compound, symmetry, case, functional, remark, result
TiS/SiGe(001) contact, -, -, ML-r2SCAN with HSE06 band edges, this method failed a lab check, electron barrier 0.7 eV
AlIn4AgHgTe9, P1, Te monovacancy (V_Te), ML-DD-RSH-CAM, further charges may be stable, transition level above valence band (0/-1) 1.3 eV
monolayer MoS2 on Pt3Sn(111), -, -, ML-r2SCAN+rVV10, -, unrelaxed work of separation 0.9 J/m²
amorphous Sn83Si15Hf2 oxide, -, -, ML-r²SCAN, a learned potential made the glass, static dielectric constant 13